Estimated by a model fitted to DFT

[ML-HSE06] wurtzite GaN, zirconium-tantalum pair (Zr_{Ga}–Ta_{Ga}): complex binding energy (EF at the VBM, positive means attraction) = -0.78 eV
[estimated HSE06] monoclinic HfO2, lanthanum-fluorine pair (La_{Hf}–F_{O}): complex binding energy (neutral defects, positive means attraction) = 5.35 eV
[ML-predicted HSE06] hexagonal GeO2, manganese-iron pair (Mn_{i}–Fe_{i}): complex binding energy (Fe_{i}[0] + Mn_{i}[-] → (Fe_{i}-Mn_{i})[-], positive means attraction) = 0.56 eV
[estimated HSE06] alpha-Al2O3 in R-3c, #167, carbon-aluminum pair (C_{Al}–Al_{O}): complex binding energy (EF at the VBM, positive means attraction) = 0.39 eV
[ML-HSE06] quartz (O2Si) in P3_221, #154, lithium-aluminum pair (Li_{i}–Al_{Si}): complex binding energy (EF at the VBM, positive means attraction) = 0.09 eV